Formula  Symmetry  Method  Hole mass [m_e]
TiSiOF6  Cc  ML-r2SCAN+rVV10  16.5